Compound  Symmetry  Method  Remark  Highest optical phonon frequency at Γ [cm⁻¹]
Bi₃Al₄AcO₁₁  P3̄, No. 147  ML-r²SCAN  without LO-TO splitting  913
Cu11B7NO24  P-1  ML-r²SCAN+U  without LO-TO splitting  1547
Zn2MnTeO6  C2/c  ML-r²SCAN+U  without LO-TO splitting  709
Cd₄Mg₃CaO₈  Pnma, No. 62  ML-r²SCAN  without LO-TO splitting  565
Al₂GeTe  I4̄2d, No. 122  ML-r²SCAN  without LO-TO splitting  381
PdAg₂Se₂  Cmc2₁, No. 36  ML-r²SCAN  without LO-TO splitting  224
CuLa₃NaAs₂O₁₁  P2₁/c, No. 14  ML-r²SCAN  without LO-TO splitting  795
Zn3SiAs2S2  P-4m2  ML-r²SCAN  without LO-TO splitting  438
Ag₃KSe₂  C2/m, No. 12  ML-r²SCAN  without LO-TO splitting  176
ZnTbRbTe₃  Cmcm, No. 63  ML-r²SCAN+rVV10  without LO-TO splitting  186
LiCaAlF6·H2O  P21/c  ML-r²SCAN  without LO-TO splitting  3501
Zn₂CaAs₂  P3̄m1, No. 164  ML-HSEsol  without LO-TO splitting  231
NaSbO₃  R3̄, No. 148  ML-r²SCANh  without LO-TO splitting  684
Ge₃As₂Te₆  R3̄m, No. 166  ML-r²SCANh  without LO-TO splitting  196
TiNa₂H₆  Fm3̄m, No. 225  ML-r²SCAN  without LO-TO splitting  1717
MgNi2TeO6  P1  ML-r²SCAN+U  without LO-TO splitting  708